1. Ni<sub>7</sub>Al<sub>2</sub>Zr<sub>2</sub> (Cmmm, #65): ML-DFT-r2SCAN plasma energy ħω_p 3.28 eV
2. Ba<sub>9</sub>La<sub>4</sub>Ho<sub>8</sub>Ag<sub>3</sub> (I-4m2, #119): ML-DFT-r2SCAN plasma energy ħω_p 1.32 eV
3. Y<sub>3</sub>Ru<sub>2</sub>Al<sub>9</sub> (Immm, #71): ML-DFT-r2SCAN plasma energy ħω_p 2.63 eV
4. Cs<sub>4</sub>Mn<sub>15</sub>Co<sub>6</sub>S<sub>29</sub> (C2/m, #12): ML-DFT-r2SCAN estimated band gap E<sub>g</sub> 0.00 eV
5. Na<sub>2</sub>Ca<sub>4</sub>La<sub>2</sub>GeS<sub>10</sub> (P2<sub>1</sub>, #4): ML-DFT-r2SCAN shear modulus 27.7 GPa
6. ordered Ga<sub>0.75</sub>Al<sub>0.25</sub>P (I-42m, #121), Al hopping between interstitial positions, ion charge: 3, path: the easiest: ML-r2SCAN on a learned potential's paths migration energy barrier 1.26 eV
7. GeBi<sub>2</sub>Se<sub>2</sub>O<sub>6</sub> (I2<sub>1</sub>2<sub>1</sub>2<sub>1</sub>, #24): ML-r2SCAN and HSE06 electronic part of the relative permittivity (ε<sub>el</sub>) 4.85
8. FeSn<sub>2</sub>(010) (Fddd, #70): ML-DFT-r2SCAN work function φ 4.30 eV
9. Cu3BiGeS5 (Cc), (010) surface: ML-DFT-r2SCAN ionization energy 5.12 eV
10. Co4Hg3Sb (I4/mmm): ML-r2SCAN+rVV10 bulk modulus 101 GPa
11. C6H13Cl2Y2IO11 (Cc): ML-r2SCAN+U+rVV10 bulk modulus 26.8 GPa
12. Zr(0001)–Ta<sub>2</sub>C(0001) interface: ML-r2SCAN+rVV10 (remark: this method failed a lab check) interfacial work of separation 4.50 J m⁻²
13. Bi<sub>3</sub>Sr/amorphous HfO<sub>2</sub>: ML-DFT-r2SCAN (remark: a learned potential made the glass; this method failed a lab check) effective workfunction Φ<sub>eff</sub> 3.55 eV
14. CuPd(110)–SrSnO<sub>3</sub>(001) interface: ML-r2SCAN+rVV10 (remark: this method failed a lab check) interfacial work of separation 1.57 J m⁻²
15. Sr<sub>3</sub>Hf<sub>2</sub>ThNb<sub>2</sub>WO<sub>17</sub> (P-1, #2): ML-DFT-HSE06 estimated band gap E<sub>g</sub> 4.56 eV
16. TiIr<sub>3</sub>/In<sub>2</sub>AsP(110) interface: ML-DFT-r2SCAN interfacial energy 0.83 J m⁻²